Estimated by a model fitted to DFT

{"compound": "PdSb2(100) grown on CuS(0001)", "method": "surrogate r2SCAN+rVV10", "separation work [J/m^2]": 1}
{"compound": "Fm-3m HoTe(100) on I4/mcm W5Si3(100)", "method": "surrogate r2SCAN+rVV10", "separation work [J/m^2]": 1.9}
{"compound": "Mg(0001) grown on CdTe(100)", "method": "surrogate r2SCAN+rVV10", "remark": "this method failed a lab check: work of separation", "separation work [J/m^2]": 0.6}
{"compound": "TaS2(0001) grown on LiPd(10-10)", "method": "surrogate r2SCAN+rVV10", "separation work [J/m^2]": 2.1}